Ga4HgAs4Se (space group R3m), Eu_Hg, at the allowed chemical potentials that minimize its formation energy; ML-r2SCAN+rVV10 with HSE06 band edges (remark: further charges may be stable); formation energy with the Fermi level at midgap: 1.61 eV
ZnS (space group P63mc), Co_i; an ML model of the study of a defect (r2SCAN, against HSE06's band edges) (remark: further charges may be stable); defect formation energy at mid-gap under the most favorable growth conditions: 2.14 eV
Ga4HgP4Se (space group R3m), As_Se, at the allowed chemical potentials that minimize its formation energy; ML-r2SCAN with HSE06 band edges (remark: further charges may be stable); formation energy with the Fermi level at midgap: 0.67 eV
ordered Si0.5Ge0.5O2 (space group #109), holmium atom occupying a silicon lattice site, in the growth that favours it most; ML-r2SCAN with HSE06 band edges (remark: further charges may be stable); formation energy with the Fermi level at midgap: 3.99 eV
Zn2BaSi2O7 (space group Cmcm), Cl_O, at the allowed chemical potentials that minimize its formation energy; ML-r2SCAN with HSE06 band edges (remark: further charges may be stable); formation energy with the Fermi level at midgap: 1.24 eV
BeHg2Te3 (space group Cmc21), Al_Be, at the allowed chemical potentials that minimize its formation energy; ML-r2SCAN+rVV10 with HSE06 band edges (remark: further charges may be stable); formation energy with the Fermi level at midgap: 0.24 eV
ordered ZnTe0.5Se0.5 (space group P-4m2), Li_Zn, at the allowed chemical potentials that minimize its formation energy; ML-r2SCAN+rVV10 with HSE06 band edges (remark: further charges may be stable); formation energy with the Fermi level at midgap: 0.00 eV
ZrO2 (space group P21/c), Nb_Zr; an ML model of the study of a defect (r2SCAN, against HSE06's band edges) (remark: further charges may be stable); defect formation energy at mid-gap under the most favorable growth conditions: -0.25 eV
AgZnPS4 (space group Pna21), Tb on Ag's site, in the growth that favours it most; ML-r2SCAN with HSE06 band edges (remark: further charges may be stable); formation energy with the Fermi level at midgap: 2.95 eV
Zn3SeS2 (space group Cc), Ni on Zn's site, in the growth that favours it most; ML-r2SCAN with HSE06 band edges (remark: further charges may be stable); formation energy with the Fermi level at midgap: 0.44 eV
perovskite HfBaS3, Hf_i, at the allowed chemical potentials that minimize its formation energy; ML-r2SCAN with HSE06 band edges (remark: further charges may be stable); formation energy with the Fermi level at midgap: -0.68 eV
RbHfF5 (space group Cmce), Rb on F's site, in the growth that favours it most; ML-r2SCAN with HSE06 band edges (remark: further charges may be stable); formation energy with the Fermi level at midgap: 0.27 eV
ordered Ga0.5Al1.5O3 (space group Pna21), Br_i; an ML model of the study of a defect (r2SCAN, against HSE06's band edges) (remark: further charges may be stable); defect formation energy at mid-gap under the most favorable growth conditions: 8.67 eV
WYN3 (space group C2/c), Hf_W; an ML model of the study of a defect (r2SCAN, against HSE06's band edges) (remark: further charges may be stable); defect formation energy at mid-gap under the most favorable growth conditions: 2.93 eV
VLiHP3O10 (space group Pca21), Cl_O, at the allowed chemical potentials that minimize its formation energy; ML-r2SCAN with HSE06 band edges (remark: further charges may be stable); formation energy with the Fermi level at midgap: 1.30 eV
MgY2O2Se2 (space group P-4m2), Zr_Y; an ML model of the study of a defect (r2SCAN, against HSE06's band edges, with one trapped carrier's self-interaction removed) (remark: further charges may be stable); defect formation energy at mid-gap under the most favorable growth conditions: -0.16 eV